{"compound": "ordered Sr0.5Ca0.5F2", "space_group": "#36", "system": "interstitial fluorine", "method": "ML-HSE06 hybrid DFT", "remark": "further charges may be stable", "transition level above valence band (+1/0) [eV]": 0.6}
{"compound": "amorphous (SiO2)0.817(Y2O3)0.16(Al2O3)0.024", "method": "ML-r2SCAN meta-GGA", "remark": "a learned potential made the glass", "formation energy [eV/atom]": -3.2}
{"compound": "La6Ti4VO13", "space_group": "#223", "method": "ML-r2SCAN meta-GGA", "estimated band gap [eV]": 0.0}
{"compound": "Hf15VGa3Sn10Rh2", "space_group": "#193", "method": "ML-r2SCAN meta-GGA", "bulk modulus [GPa]": 125}